Estimated by a model fitted to DFT

1. tetragonal pentaniobium trisilicide (110) on an orthorhombic germanium selenide (100) substrate: surrogate r²SCAN+rVV10 (remark: this method failed a lab check: work of separation) work per unit area to separate the interface into two free surfaces 2.57 J m⁻²